Output of a DFT surrogate for materials that may not exist.

crystal  space group  case  theory  remark  result
InGaAs (In fraction 0.875)/InAlAs (In fraction 0.3125), coherently strained to (001)-oriented InP  -  -  ML-HSE06 + SOC  this method failed a lab check  electron barrier from the first layer into the second 0.95 eV
amorphous In42Zn29Mo17W12 oxide  -  -  ML-r2SCAN+rVV10  a learned potential made the glass  Young's modulus 79 GPa
FePt(100) contact on BaHfN2(001)  -  -  ML-r2SCAN+rVV10 with HSE06 band edges  this method failed a lab check  electron barrier 0.49 eV
Pt3PdZn3SrO12  Pma2, no. 28  temperature: 300  ML-DFT-r2SCAN  -  mean lattice thermal conductivity with one isotope of each element at 300 K by the Boltzmann equation in r2SCAN 9.6 W/(m K)